Machine-learning estimates, not calculations

The nearest-neighbour configuration of an extra Cu atom between lattice sites and Al on the Hf sublattice in monoclinic HfO2 was studied in ML-HSE06, where its binding energy at E_F = the host's own trapped hole's level equals 0.65 eV.